Machine-learning estimates, not calculations

Q: What does ML-estimated HSE06 give for Zn replacing a W atom paired with an extra, interstitial Cl atom in 2H-WSe2 [P63/mmc]?
A: The binding energy for Zn_W(-2) + Cl_i(+1) → Zn_W–Cl_i(-1) is 1.49 eV.

Task: estimate the ML-estimated HSE06 result for the Ta_In-Li_i complex in zinc-blende InP.
Answer: binding energy (positive if they attract) (Ta_In(+1) + Li_i(+1) → Ta_In–Li_i(+2)) -0.26 eV